Machine-learning estimates, not calculations

compound & symmetry & system & theory & remark & result \\
\hline
litharge-type SnO & - & Na substituting for Sn as a nearest neighbour of a single Cl interstitial & ML-predicted HSE06 & - & pair binding energy at total charge 0 0.82 eV \\
β-Ga2O3 & - & Ba on Ga's site next to Ti on Ga's site & ML-HSE06 & - & binding energy evaluated at the host's own trapped hole's level 0.12 eV \\
tungstenite (WS2) & P63/mmc & interstitial fluorine beside the tungsten vacancy & ML-HSE06 & - & energy lowering upon pairing, v_W(0) + F_i(-1) + h⁺ → v_W–F_i(0) 0.95 eV \\
2H-AlN & - & substitutional Cl on the N sublattice paired with Mn on the Al site & estimated HSE06 & - & complex binding energy, Cl_N(+2) + Mn_Al(+1) → Cl_N–Mn_Al(+3) -0.73 eV \\
alpha-quartz SiO2 & P3221 & substitutional N on the O sublattice paired with an extra, interstitial Fe atom & surrogate HSE06 & shallow levels aren't counted & ε(0/-1) referenced to the valence band edge 6.01 eV \\
CdTe & F-43m & interstitial Sb carrying total charge +5, zinc-blende & ML-estimated r2SCAN & - & migration barrier 1.49 eV \\
SiGe & F-43m & Cr interstitial in the 0 charge state, ordered zinc-blende & ML-predicted HSE06 & - & activation energy for migration 0.84 eV \\
c-Si & - & first-neighbour pair formed by the N_i defect and the Co_i defect & estimated HSE06 & - & energy lowering upon pairing, Co_i(+1) + N_i(-1) → Co_i–N_i(0) 1.56 eV \\
HfZrO4 & Pc & O at an interstitial site next to a vacant Hf site, an ordered alloy & estimated HSE06 & shallow levels aren't counted & -1/-2 charge-state transition energy above the VBM 1.83 eV \\
Cu2O & Pn-3m & vacancy on the Cu sublattice paired with the F_O substitutional defect at nearest-neighbour distance & estimated HSE06 & - & binding energy, neutral complex from neutral partners 2 eV \\
ZrO2 & P21/c & Mn_int^+1, monoclinic & surrogate HSE06 & - & diffusion barrier 2.85 eV \\
hafnon, HfSiO4 & - & -1 state of interstitial I atoms & ML-HSE06 & - & migration barrier 0.26 eV \\
Si2N2O & Cmc21 & C migration by the interstitial mechanism, orthorhombic, charge +2 & ML-predicted HSE06 & - & activation energy for migration 1.48 eV \\
MgO & Fm-3m & nearest-neighbour configuration of a single In atom replacing Mg and an extra H atom between lattice sites & ML-estimated HSE06 & - & binding energy with the Fermi level at the conduction band's bottom 0.44 eV \\
Ge & Fd-3m & interstitial Cr diffusion, diamond-cubic, charge 0 & ML-estimated r2SCAN & - & energy barrier for diffusion (excluding formation) 0.5 eV \\
bixbyite Y2O3 & - & Na substituting for Y next to Zr substituting for Y & surrogate HSE06 & - & binding energy (positive if they attract) (Na_Y(-2) + Zr_Y(0) → Na_Y–Zr_Y(-2)) 0.21 eV \\